These calculated values have been blurred a little, so none is exact

| compound | symmetry | system | theory | remark | result |
|---|---|---|---|---|---|
| wurtzite AlN | P63mc | C on N's site next to Mg on Al's site | approximate HSE06 | - | transition level ε(-/2-) measured from the VBM 2.4 eV |
| α-Al2O3 | - | magnesium-magnesium pair (Mg(Al)–Mg(Al)) | approximate HSE06 | - | pairing energy (Mg(Al)⁰ + Mg(Al)⁺ ⇌ (Mg(Al)-Mg(Al))⁺, > 0 is attractive) 0.48 eV |
| wurtzite GaN | P63mc | B on Ga's site next to interstitial N | approximate HSE06 | - | pairing energy (B(Ga)⁰ + N(i)²⁺ ⇌ (B(Ga)-N(i))²⁺, > 0 is attractive) 1.53 eV |
| monoclinic HfO2 | P21/c, monoclinic | fluorine-tin pair (F(i)–Sn(Hf)) | approximate HSE06 | Sn_Hf–F_i can rearrange into a lower defect | transition level ε(0/-) measured from the VBM 1.03 eV |
| rhombohedral LaAlO3 | - | vacancy-hafnium pair (V(La)–Hf(Al)) | approximate HSE06 | - | transition level ε(-/2-) measured from the VBM 0.48 eV |
| InGaZnO4 | P2/m, monoclinic | zinc-zinc pair (Zn(Ga)–Zn(Ga)), ordered alloy structure | approximate HSE06 | - | transition level ε(-/2-) measured down from the CBM 1.51 eV |
| zinc-blende SiGe | F-43m | B on Ge's site next to Sb on Si's site, an ordered alloy | approximate HSE06 | - | pairing energy (neutral defects, > 0 is attractive) 1.49 eV |
| SiC | F-43m, cubic | interstitial oxygen diffusion, 3C, net charge 0 | approximate r2SCAN | r2SCAN's barrier changed by +0.33 eV from the smaller supercell to the larger, so it may not be converged in the cell's size | migration barrier for 3D diffusion 2.45 eV |
| bixbyite In2O3 | - | vacancy-gallium pair (V(In)–Ga(In)) | approximate HSE06 | - | pairing energy (neutral defects, > 0 is attractive) 0.24 eV |
| AlAs | F-43m, cubic | interstitial beryllium diffusion, zinc-blende, doubly positive | approximate r2SCAN | - | migration barrier for 3D diffusion 1.14 eV |
| Ir | Fm-3m | O migration by the interstitial mechanism, fcc | approximate r2SCAN | - | migration barrier for 3D diffusion 3.14 eV |
| hexagonal La2O3 | - | hydrogen-germanium pair (H(i)–Ge(La)) | approximate HSE06 | the host may rearrange around Ge_La–H_i(0) | transition level ε(2+/0) measured from the VBM 3.6 eV |
| Nb | Im-3m, cubic | diffusion of niobium-site molybdenum via niobium vacancies, bcc | approximate r2SCAN | - | migration barrier for 3D diffusion 0.96 eV |
| cubic BAs | - | silicon-silicon pair (Si(B)–Si(B)) | approximate HSE06 | - | pairing energy (Si(B)⁺ + Si(B)⁺ ⇌ (Si(B)-Si(B))²⁺, > 0 is attractive) -0.28 eV |
| zincblende GaAs | - | magnesium-magnesium pair (Mg(Ga)–Mg(Ga)) | approximate HSE06 | - | pairing energy (neutral defects, > 0 is attractive) -0.08 eV |
| SnO | P4/nmm | Cu migration by the interstitial mechanism, tetragonal, charge +1 | approximate HSE06 | - | E_m in the (0 0 1) plane 0.84 eV |
| 2H-WS2 | P63/mmc | C on S's site | approximate HSE06 | - | transition level ε(-/2-) measured from the VBM 1.44 eV |
| alpha-quartz SiO2 | P3221 | Ga on Si's site next to N on O's site | approximate HSE06 | - | pairing energy (Ga(Si)⁰ + N(O)⁺ ⇌ (Ga(Si)-N(O))⁺, > 0 is attractive) 2.55 eV |
| C-type Y2O3 | - | vacancy-hafnium pair (V(Y)–Hf(Y)) | approximate HSE06 | the host may rearrange around Hf_Y–v_Y(+1) | pairing energy (Hf(Y)⁺ + V(Y)⁰ ⇌ (Hf(Y)-V(Y))⁺, > 0 is attractive) 0.1 eV |
| HfZrO4 | Pc, monoclinic | lanthanum-aluminum pair (La(Hf)–Al(Hf)), ordered alloy structure | approximate HSE06 | the host may rearrange around Al_Hf–La_Hf(+2); the host may rearrange around Al_Hf–La_Hf(+1) | transition level ε(2+/+) measured from the VBM 0.44 eV |
| diamond cubic Si | Fd-3m, cubic | hydrogen-carbon pair (H(i)–C(i)) | approximate HSE06 | - | pairing energy (C(i)⁰ + H(i)⁰ ⇌ (C(i)-H(i))⁰, > 0 is attractive) 2.95 eV |
| Mo | Im-3m, cubic | diffusion of molybdenum-site zinc via molybdenum vacancies, bcc | approximate r2SCAN | - | migration barrier for 3D diffusion 1.69 eV |
| wurtzite BeO | - | vacancy-boron pair (V(O)–B(Be)) | approximate HSE06 | B_Be–v_O(-3) can rearrange into a lower defect; B_Be–v_O can rearrange into a lower defect | transition level ε(-/3-) measured from the VBM 8.45 eV |
| zincblende ZnS | - | sodium-sodium pair (Na(Zn)–Na(Zn)) | approximate HSE06 | - | pairing energy (p-type limit, E_F = E_v, > 0 is attractive) 1.35 eV |
| diamond-cubic Ge | - | hydrogen-antimony pair (H(i)–Sb(Ge)) | approximate HSE06 | - | pairing energy (Sb(Ge)⁺ + H(i)⁻ ⇌ (Sb(Ge)-H(i))⁰, > 0 is attractive) 0.68 eV |
| 2H-WSe2 | - | vacancy-nitrogen pair (V(Se)–N(Se)) | approximate HSE06 | - | pairing energy (N(Se)⁻ + V(Se)⁰ ⇌ (N(Se)-V(Se))⁻, > 0 is attractive) 0.01 eV |
| rutile SnO2 | P42/mnm, tetragonal | zinc-gallium pair (Zn(Sn)–Ga(Sn)) | approximate HSE06 | the host may rearrange around Ga_Sn–Zn_Sn(-1) | pairing energy (E_F = E_v + E_g/2, > 0 is attractive) -0.12 eV |
| wurtzite ZnO | - | hydrogen-gallium pair (H(i)–Ga(Zn)) | approximate HSE06 | - | pairing energy (Ga(Zn)⁺ + H(i)⁺ ⇌ (Ga(Zn)-H(i))²⁺, > 0 is attractive) -0.78 eV |
| 3C-GaP | - | interstitial hydrogen (H(i)) | approximate HSE06 | - | transition level ε(+/-) measured from the VBM 1.22 eV |
| Sc2O3 | Ia-3, cubic | interstitial hydrogen diffusion, bixbyite, singly positive | approximate r2SCAN | - | migration barrier for 3D diffusion 0.55 eV |
| rocksalt MgO | - | vacancy-fluorine pair (V(Mg)–F(O)) | approximate HSE06 | - | transition level ε(2+/+) measured from the VBM -0.05 eV |
| beta-Si3N4 | P63/m | C on Si's site next to a vacancy of Si | approximate HSE06 | C_Si–v_Si(-4) may not be converged; C_Si–v_Si can rearrange into a lower defect; v_Si(-4) may not be converged; v_Si can rearrange into a lower defect | pairing energy (C(Si)⁰ + V(Si)⁴⁻ ⇌ (C(Si)-V(Si))⁴⁻, > 0 is attractive) 0.46 eV |